RbCu₂SnSe₃BrF₈ (P1̄) (for T = 300 K) was studied in ML-r²SCAN, where its lattice thermal conductivity κ_l in the absence of isotopic disorder equals 0.74 W/(m K).
Within ML-r2SCAN+U, Sn₂V₂O₇ (C2/c) (for T = 300 K) is found to have a lattice thermal conductivity κ_l in the absence of isotopic disorder of 2.24 W/(m K).
MgCa3O4 (Pmn21) (at 300 K) was studied in ML-r²SCAN, where its lattice thermal conductivity κ_l in the absence of isotopic disorder equals 14.6 W/(m K).
CoGa₂TiO₆ (C2/c) (for T = 300 K) was studied in ML-r2SCAN+U, where its lattice thermal conductivity κ_l in the absence of isotopic disorder equals 11.7 W/(m K).
SnAs₂ (Pbam) was studied in ML-r2SCAN+D4, where its direction-averaged phonon thermal conductivity of the isotopically pure crystal at room temperature from the Boltzmann transport equation with r2SCAN equals 7.7 W/(m K).
CaLa₂Mn₄Te₇Se (I4̄2d) was studied in ML-r²SCAN, where its direction-averaged phonon thermal conductivity of the isotopically pure crystal at room temperature from the Boltzmann transport equation with r2SCAN equals 0.64 W/(m K).
CaMgV₂O₄ (R3̄m) (for T = 300 K) was studied in ML-r2SCAN+U, where its lattice thermal conductivity κ_l in the absence of isotopic disorder equals 26.9 W/(m K).
Within ML-r²SCAN, Mn₂GaCr₃Se₈ (R3̄m) (temperature: 300) is found to have a direction-averaged phonon thermal conductivity of the isotopically pure crystal at room temperature from the Boltzmann transport equation with r2SCAN of 7.5 W/(m K).
Within ML-r2SCAN+rVV10, SbSeCl (Pnma) (for T = 300 K) is found to have a lattice thermal conductivity κ_l in the absence of isotopic disorder of 1.34 W/(m K).
Within ML-r2SCAN+rVV10, RbPt₂Se₃ (R3̄m) (for T = 300 K) is found to have a lattice thermal conductivity κ_l in the absence of isotopic disorder of 2.69 W/(m K).
LiCu2B3S6 (Ccce) was studied in ML-r2SCAN+rVV10, where its direction-averaged phonon thermal conductivity of the isotopically pure crystal at room temperature from the Boltzmann transport equation with r2SCAN equals 3.4 W/(m K).
Within ML-r²SCAN, ScHf2O4(AsO4) (I-4) (at 300 K) is found to have a lattice thermal conductivity κ_l in the absence of isotopic disorder of 4.4 W/(m K).
Sc₂Mo₃O₁₂ (Pbcn) (for T = 300 K) was studied in ML-r2SCAN+U, where its lattice thermal conductivity κ_l in the absence of isotopic disorder equals 1.40 W/(m K).
Within ML-r²SCAN, Cs2La3TlO6 (Pmc21) is found to have a direction-averaged phonon thermal conductivity of the isotopically pure crystal at room temperature from the Boltzmann transport equation with r2SCAN of 1.44 W/(m K).
Within ML-r²SCAN, CsFeMoO₅ (P3₁21) is found to have a direction-averaged phonon thermal conductivity of the isotopically pure crystal at room temperature from the Boltzmann transport equation with r2SCAN of 0.76 W/(m K).
Within ML-r²SCAN, Ag2As4Pb2Au4O21 (C2/m) is found to have a direction-averaged phonon thermal conductivity of the isotopically pure crystal at room temperature from the Boltzmann transport equation with r2SCAN of 1.27 W/(m K).
BeZn₃Te₄ (I4̄2m) (temperature: 300) was studied in ML-r2SCAN+rVV10, where its direction-averaged phonon thermal conductivity of the isotopically pure crystal at room temperature from the Boltzmann transport equation with r2SCAN equals 17.3 W/(m K).
Within ML-r²SCAN, Zr₇Zn₈SnN₁₆ (Pna2₁) (for T = 300 K) is found to have a lattice thermal conductivity κ_l in the absence of isotopic disorder of 9.5 W/(m K).
Cu₂CdSnS₂Se₂ (Fmm2) (for T = 300 K) was studied in ML-r2SCAN+rVV10, where its lattice thermal conductivity κ_l in the absence of isotopic disorder equals 4.8 W/(m K).
Pb₂LaCu₂RhO₇ (P2₁/m) (for T = 300 K) was studied in ML-r²SCAN, where its lattice thermal conductivity κ_l in the absence of isotopic disorder equals 2.15 W/(m K).
La2IrO6 (Pc) (at 300 K) was studied in ML-r²SCAN, where its lattice thermal conductivity κ_l in the absence of isotopic disorder equals 2.31 W/(m K).
Within ML-r²SCAN, Mg₃SrO₄ (I4̄2m) is found to have a direction-averaged phonon thermal conductivity of the isotopically pure crystal at room temperature from the Boltzmann transport equation with r2SCAN of 12.5 W/(m K).
Li₂SrC₃ (I4/mmm) (for T = 300 K) was studied in ML-r²SCAN, where its lattice thermal conductivity κ_l in the absence of isotopic disorder equals 7.6 W/(m K).
Within ML-r²SCAN, KScTe₂ (R3̄m) (for T = 300 K) is found to have a lattice thermal conductivity κ_l in the absence of isotopic disorder of 3.06 W/(m K).
Cs6Rb3Al5As6P2 (P21/m) (temperature: 300) was studied in ML-r²SCAN, where its direction-averaged phonon thermal conductivity of the isotopically pure crystal at room temperature from the Boltzmann transport equation with r2SCAN equals 0.49 W/(m K).
Ca₃ZnS₄ (P4̄3m) was studied in ML-r²SCAN, where its direction-averaged phonon thermal conductivity of the isotopically pure crystal at room temperature from the Boltzmann transport equation with r2SCAN equals 5.6 W/(m K).
Within ML-r²SCAN, NaAlO2 (R-3m) is found to have a direction-averaged phonon thermal conductivity of the isotopically pure crystal at room temperature from the Boltzmann transport equation with r2SCAN of 24.5 W/(m K).
Sr4GeSe5 (I4) (at 300 K) was studied in ML-r2SCAN+rVV10, where its lattice thermal conductivity κ_l in the absence of isotopic disorder equals 1.67 W/(m K).
Se2O5 (P21) (at 300 K) was studied in ML-r²SCAN, where its lattice thermal conductivity κ_l in the absence of isotopic disorder equals 2.11 W/(m K).
Ra₃Yb₂Sc₅TaO₁₅ (C2) (for T = 300 K) was studied in ML-r²SCAN, where its lattice thermal conductivity κ_l in the absence of isotopic disorder equals 2.75 W/(m K).
ZnBeS₂ (Pmc2₁) (for T = 300 K) was studied in ML-r²SCAN, where its lattice thermal conductivity κ_l in the absence of isotopic disorder equals 24.4 W/(m K).
BiSeS (P2₁/c) (for T = 300 K) was studied in ML-r2SCAN+rVV10, where its lattice thermal conductivity κ_l in the absence of isotopic disorder equals 1.40 W/(m K).